Learned estimates of DFT results for possibly hypothetical materials:

With ML-r2SCAN meta-GGA, we obtain for Li4Cr3Ti3V2O16 (I-4) an elastic stiffness C44 of 76.2 GPa.
Calculations on Y3Zn2Al4 (No. 12) with ML-r2SCAN meta-GGA yield a reflectivity at the dip wavelength of 42.8 %.
With ML-r²SCAN shifted to the HSE06 gap, we obtain for NH4PtCl3 (No. 115) an ordinary-ray index of refraction at a wavelength of 589 nm of 2.25.
With ML-r2SCAN meta-GGA, we obtain for Sc2HfS (No. 160) a bulk modulus B of 84 GPa.
With ML-r²SCAN+rVV10, we obtain for Ca3Ni2P4 (No. 12) a solar absorptance of an opaque sample of 59.3 %.
Calculations on Rb2SrBr4 (No. 139) with ML-r²SCAN+rVV10 shifted to the HSE06 gap yield a refractive index n (λ = 589 nm) of 1.65.
Calculations on Sr2LaPd3Sb4 (P-4m2) with ML-r2SCAN meta-GGA yield a resistivity–mean free path product along the best axis of 21.8 ×10⁻¹⁶ Ω m².
Calculations on CsIn2SbAs (No. 107) with ML-r2SCAN meta-GGA yield an atomic volume of 34.4 Å³ per atom.
Calculations on Tl2In7HgSb7Se23 (R-3) with ML-r²SCAN+rVV10 shifted to the HSE06 gap yield a direct absorption coefficient at 589 nm of 10.9 per μm.
Calculations on tetragonal magnesium fluoride (100) on cubic gallium arsenide (100), lattice match 2 with ML-r²SCAN+rVV10 yield a shortest film–substrate distance of 2.17 Å.
With ML-r²SCAN+U and HSE06, we obtain for CsCrO3Cl (cesium chlorochromate) (No. 62) a largest ωLO among the polar modes of 1080 cm-1.
With ML-r2SCAN meta-GGA, we obtain for CuMgO2 (No. 11) a total magnetic moment per atom of 0.000 μB per atom.